## cubic BeZn3Te4 (P-43m), neodymium substituting for zinc (NdZn)
ML-HSE06 results
remark: further charges may be stable; 4f levels left out
transition level above valence band (0/-1): 2.31 eV

## orthorhombic Sc3Y3Cl2O8 (Cmcm), chlorine on the oxygen site (ClO)
ML-r2SCAN with HSE06 band edges results
remark: further charges may be stable
transition level above valence band (0/-1): 5.17 eV

## orthorhombic Li8As2Po (Immm), carbon substituting for polonium (CPo)
ML-r2SCAN with HSE06 band edges results
remark: further charges may be stable
transition level above valence band (0/-1): 0.52 eV

## triclinic Ba3V2O18P4 (P-1), oxygen-site vacancy (v_{O})
ML-r2SCAN with HSE06 band edges results
remark: further charges may be stable
transition level above valence band (0/-1): 3.14 eV

## monoclinic HfRbF5 (P21/c), fluorine-site vacancy (VF)
ML-HSE06 results
remark: further charges may be stable
transition level above valence band (0/-1): 8.38 eV

## Al2SeS2 (I41md), P on S's site
ML-HSE06 results
remark: further charges may be stable
transition level above valence band (0/-1): 1.37 eV

## Y2CdSiS4 (Pmn21), S vacancy
ML-r2SCAN with HSE06 band edges results
remark: further charges may be stable
transition level above valence band (0/-1): 1.07 eV

## orthorhombic PbHgCs2 (Cmcm), tin substituting for mercury (SnHg)
ML-HSE06 results
remark: further charges may be stable
transition level above valence band (0/-1): 0.68 eV

## MoO2 (P63/mmc), Nb on Mo's site
ML-HSE06 results
remark: further charges may be stable
transition level above valence band (0/-1): 0.36 eV

## orthorhombic Pu2N2O (Cmc21), nitrogen on the oxygen site (NO)
ML-HSE06 results
remark: further charges may be stable
transition level above valence band (0/-1): 0.40 eV

## cubic BaF2 (Fm-3m), magnesium substituting for barium (MgBa)
ML-HSE06 results
remark: further charges may be stable
transition level above valence band (0/-1): 7.80 eV

## monoclinic RuPSe (P21/c), oxygen substituting for selenium (OSe)
ML-HSE06 results
remark: further charges may be stable
transition level above valence band (0/-1): 0.52 eV

## tetragonal Al2ZnGeN4 (I-42m), niobium substituting for nitrogen (NbN)
ML-r2SCAN with HSE06 band edges results
remark: further charges may be stable
transition level above valence band (0/-1): 3.47 eV

## orthorhombic Mg2Hf2LiNa3S8 (Ima2), carbon substituting for sulfur (CS)
ML-HSE06 results
remark: further charges may be stable
transition level above valence band (0/-1): 1.08 eV

## orthorhombic HfAg2BaS4 (I222), sulfur-site vacancy (VS)
ML-HSE06 results
remark: further charges may be stable
transition level above valence band (0/-1): 1.54 eV

## CuCrS2 (I-42d), S vacancy
ML-HSE06 results
remark: further charges may be stable
transition level above valence band (0/-1): 1.12 eV

## orthorhombic NbCs3Se4 (Pnma), nitrogen substituting for cesium (NCs)
ML-r2SCAN with HSE06 band edges results
remark: further charges may be stable
transition level above valence band (0/-1): 1.80 eV

## cubic NbAu3Te4 (P-43m), nitrogen substituting for tellurium (NTe)
ML-r2SCAN+rVV10 with HSE06 band edges results
remark: further charges may be stable
transition level above valence band (0/-1): 0.07 eV

## monoclinic Na16TeAs4S (C2), vanadium substituting for arsenic
ML-HSE06 results
remark: further charges may be stable
transition level above valence band (0/-1): 1.40 eV

## Cs2AuBi (P21/m), Sr on Cs's site
ML-DD-RSH-CAM results
remark: further charges may be stable
transition level above valence band (0/-1): 1.83 eV

## tetragonal Zn2GeSiAs4 (I-4), zinc-site vacancy (VZn)
ML-HSE06 results
remark: further charges may be stable
transition level above valence band (0/-1): 0.09 eV

## orthorhombic Cu3PS4 (Pmn21), interstitial sulfur (S_{i})
ML-r2SCAN with HSE06 band edges results
remark: further charges may be stable
transition level above valence band (0/-1): 1.45 eV

## monoclinic C19H17BrO2 (P21), hydrogen-site vacancy (VH)
ML-HSE06 results
remark: further charges may be stable
transition level above valence band (0/-1): 3.04 eV

## cubic MgLi2Si (P-43m), chromium substituting for magnesium (CrMg)
ML-r2SCAN with HSE06 band edges results
remark: further charges may be stable
transition level above valence band (0/-1): 0.19 eV